{"formula": "MgGaScO4", "sg": "Imma", "xc": "ML-DFT (r2SCAN)", "hole polaron mass [m_e]": 5.7}
{"formula": "Dy2SiO5", "sg": "Cmcm", "xc": "ML-DFT (r2SCAN)", "hole polaron mass [m_e]": 5.5}
{"formula": "TeS2", "sg": "C2/c", "xc": "ML-r2SCAN+rVV10 and r2SCAN", "hole polaron mass [m_e]": 0.48}
{"formula": "AcLuBe7ZnO11", "sg": "Imm2", "xc": "ML-DFT (r2SCAN)", "hole polaron mass [m_e]": 6.3}
{"formula": "MgPrCsTe3", "sg": "Cmcm", "xc": "ML-r2SCAN+rVV10 and r2SCAN", "hole polaron mass [m_e]": 1.00}
{"formula": "Pd5BaS6", "sg": "C2/m", "xc": "ML-r2SCAN+rVV10 and r2SCAN", "hole polaron mass [m_e]": 1.61}
{"formula": "NbGdO4", "sg": "P2/c", "xc": "ML-DFT (r2SCAN)", "hole polaron mass [m_e]": 4.8}
{"formula": "GeOS", "sg": "P4/nmm", "xc": "ML-DFT (r2SCAN)", "hole polaron mass [m_e]": 1.87}
{"formula": "Zn6Be9Te5S10", "sg": "Cmme", "xc": "ML-r2SCAN+rVV10 and r2SCAN", "hole polaron mass [m_e]": 0.74}
{"formula": "HfOS", "sg": "P4/nmm", "xc": "ML-DFT (r2SCAN)", "hole polaron mass [m_e]": 0.64}
{"formula": "Cu2UO4", "sg": "Imma", "xc": "ML-r2SCAN+U", "hole polaron mass [m_e]": 5.7}
{"formula": "W2CuSmO8", "sg": "P-1", "xc": "ML-DFT (r2SCAN)", "hole polaron mass [m_e]": 8.9}
{"formula": "La3AsSe6", "sg": "Ccc2", "xc": "ML-r2SCAN+rVV10 and r2SCAN", "hole polaron mass [m_e]": 1.47}
{"formula": "NdLi3Te3", "sg": "R-3", "xc": "ML-r2SCAN+rVV10 and r2SCAN", "hole polaron mass [m_e]": 0.81}
{"formula": "Al3Sc3C2O5", "sg": "P63/mmc", "xc": "ML-DFT (r2SCAN)", "hole polaron mass [m_e]": 1.03}
{"formula": "C16H13N3O5", "sg": "P21", "xc": "ML-DFT (r2SCAN)", "hole polaron mass [m_e]": 8.8}